# Machine-learning estimates for materials that may not exist (not simulated directly)

ML-r2SCAN meta-GGA predicts that BaPbHf$_{2}$(BO$_{3}$)$_{4}$ (R32, #155) has a ΔH$_{f}$ of -2.97 eV/atom.
an ML model of a dielectric-dependent hybrid + SOC gives the junction between KNbO$_{3}$ and Pb$_{0.5}$Ba$_{0.5}$HfO$_{3}$ (substrate: SrSnO$_{3}$(001)) (remark: this method failed a lab check) a valence band offset ΔE$_{v}$ (positive if lower in the second layer) of -0.41 eV.
ML-r2SCAN meta-GGA predicts that Al18Fe4Cu4Si2IrOs9 (Imm2) has a compression modulus of 197 GPa.
ML-r2SCAN+rVV10 gives Pbcn Rh2S3(100) on F-43m ZnS(110) (remark: this method failed a lab check) a W$_{sep}$ of 0.77 J/m^2.
ML-r2SCAN meta-GGA gives a ScRuTa$_{2}$O$_{8}$(010) slab (Imm2, #44) a γ$_{surf}$ of 1.03 J/m^2.
ML-HSE06 + SOC gives the junction between Ge$_{0.5}$Si$_{0.5}$ and Sn$_{0.0625}$Si$_{0.9375}$ (substrate: Ge(001)) (remark: this method failed a lab check) a conduction band offset ΔE$_{c}$ (positive if lower in the first layer) of -0.30 eV.
ML-G0W0 with spin-orbit coupling predicts that Ag$_{3}$Sc$_{3}$ZrTe$_{8}$ (R$\bar{3}$m, #166) has a predicted band-gap energy of 0.75 eV.
ML-r2SCAN meta-GGA predicts that Sc$_{4}$PdZn$_{2}$Au (R$\bar{3}$m, #166) has a ħω_p of 4.40 eV.
an ML model of a learned potential gives amorphous Si59Y27Sr11La3 oxide a mass density (ρ) of 3.49 g/cm3.
ML-HSE06 hybrid DFT predicts that MgAgGaAs (Cm) has a predicted band-gap energy of 0.00 eV.
ML-HSE06 + SOC gives the junction between Ga$_{0.8125}$Al$_{0.1875}$N and Al$_{0.75}$In$_{0.25}$N (substrate: GaN(10$\bar{1}$0)) (remark: this method failed a lab check) a valence band offset ΔE$_{v}$ (positive if lower in the second layer) of 0.09 eV.
ML-r2SCAN meta-GGA predicts that AuIn$_{2}$ on H-terminated diamond (111) has an interface energy E$_{int}$ of -0.38 J/m^2.
ML-r2SCAN+U and HSE06 gives TeCrZnO6 (P42nm) a static relative permittivity of 15.6.
ML-r2SCAN meta-GGA gives SrGe on GaSb (110) an interface energy E$_{int}$ of -0.24 J/m^2.
ML-r2SCAN+rVV10 gives ThTe (111) (Pm$\bar{3}$m)/TbHg (100) (Pm$\bar{3}$m), fit 2 (remark: this method failed a lab check) a W$_{sep}$ of 2.22 J/m^2.
an ML model of a dielectric-dependent hybrid + SOC predicts that the junction between Pb$_{0.5}$Ca$_{0.5}$HfO$_{3}$ and SrHf$_{0.25}$Zr$_{0.75}$O$_{3}$ (substrate: Ca$_{0.5}$Pb$_{0.5}$Zr$_{0.5}$Sn$_{0.5}$O$_{3}$(001)) (remark: this method failed a lab check) has a conduction band offset ΔE$_{c}$ (positive if lower in the first layer) of 0.09 eV.
ML-r2SCAN+rVV10 with HSE06 band edges gives the Co$_{2}$FeAl (110) (Fm$\bar{3}$m)/TeO$_{3}$ (01$\bar{1}$2) (R$\bar{3}$c) contact, fit 4 (remark: this method failed a lab check) a barrier height Φ$_{Bn}$ of -0.11 eV.
ML-r2SCAN+rVV10 with HSE06 band edges predicts that the Ta (110) (Im$\bar{3}$m)/Ba$_{2}$ZnBi$_{2}$ (010) (Ibam) contact (remark: this method failed a lab check) has a barrier height Φ$_{Bn}$ of 0.02 eV.
ML-r2SCAN+rVV10 with HSE06 band edges predicts that Ga$_{4}$GeO$_{8}$ (20$\bar{1}$) (C2/m) on a MgTa$_{2}$O$_{6}$ (100) (P4$_{2}$/mnm) substrate has a valence band offset ΔE$_{v}$ (positive if lower in the substrate) of -0.33 eV.
ML-r2SCAN+U and HSE06 gives Y$_{2}$CrPO$_{8}$ (F222, #22) a static relative permittivity of 11.2.
ML-r2SCAN+U predicts that Au$_{3}$In$_{2}$GaO$_{6}$ (C2/m, #12) has a compression modulus of 149 GPa.
ML-r2SCAN meta-GGA gives KBaScMoO$_{6}$ (P4$_{2}$/mmc, #131) an effective mass of a hole (m*$_{h}$) of 2.28 m₀.
ML-HSE06 + SOC gives the junction between GaSb$_{0.875}$As$_{0.125}$ and In$_{0.25}$Al$_{0.75}$As$_{0.3125}$Sb$_{0.6875}$ (substrate: AlSb(001)) (remark: this method failed a lab check) a valence band offset ΔE$_{v}$ (positive if lower in the second layer) of 0.46 eV.
ML-r2SCAN+rVV10 predicts that CsK2CdCl5 (Immm) has an effective mass of a hole (m*$_{h}$) of 2.17 m₀.
ML-r2SCAN meta-GGA gives a ZnGa$_{2}$SnN$_{4}$(001) slab (Pc, #7) a γ$_{surf}$ of 1.78 J/m^2.
ML-r2SCAN+rVV10 predicts that the NbC (100)/1L PtTe$_{2}$ contact has a work of adhesion W$_{adh}$ for rigid separation of 0.88 J/m^2.
ML-RPBE predicts that the (001) surface of CaCoBH (P4/nmm) has a RPBE ΔE$_{ads}$(*C) of 2.75 eV.
ML-r2SCAN meta-GGA predicts that Sc$_{5}$Hg$_{2}$B$_{4}$C$_{2}$ (R$\bar{3}$m, #166) has a predicted band-gap energy of 0.00 eV.
ML-r2SCAN+rVV10 gives the Au (110)/1L GaSe contact a work of adhesion W$_{adh}$ for rigid separation of 0.59 J/m^2.
ML-r2SCAN meta-GGA gives VFeGaC (P$\bar{3}$m1, #164) an elastic shear modulus of 112 GPa.
ML-r2SCAN meta-GGA predicts that a neutral titanium vacancy in Ti$_{14}$S$_{5}$ (Pnma, #62) (in the titanium-rich limit) has a formation energy E$_{f}$ of 1.20 eV.
ML-r2SCAN meta-GGA predicts that the a-Al$_{2}$O$_{3}$/largely disordered Lu$_{3}$Pd interface (remark: a learned potential made the glass) has a work of adhesion W$_{ad}$ for rigid separation of 4.44 J/m^2.